Predictions of a model fitted to DFT for known or invented materials (not simulated directly)

## V2CAs in P63/mmc
ML-PBEsol results
Young's modulus: 329 GPa

## Mn₂Pd₆Be in P4/mmm
ML-r²SCAN results
Young's modulus: 160 GPa

## Ca₆Mg₅Mn₁₂Ga₂ in P-6m2
ML-r²SCAN results
Young's modulus: 71 GPa

## BaCdHf7O16 in R3
ML-r²SCAN results
Young's modulus: 208 GPa

## CaSc₃Zn₂AsSe₉ in R-3
ML-r²SCAN+rVV10 results
Young's modulus: 64 GPa

## BaCaGd₄Po₈ in P1
ML-r²SCAN+rVV10 results
Young's modulus: 44.3 GPa

## Mg₂Sn₃Te₈ in P2₁3
ML-r²SCAN+rVV10 results
Young's modulus: 34.4 GPa

## Y4MgAu5 in P4/mmm
ML-r²SCAN results
Young's modulus: 81 GPa

## Zr₂Ga₂Al in C2/m
ML-r²SCAN results
Young's modulus: 184 GPa

## Pt₂CuIn in P4/mbm
ML-r²SCAN results
Young's modulus: 176 GPa

## Be₁₀Zn₆Si₃W₅ in P6₃/mcm
ML-r²SCAN results
Young's modulus: 294 GPa

## MnCdAsCl in Pna2₁
ML-r²SCAN+rVV10 results
Young's modulus: 33.5 GPa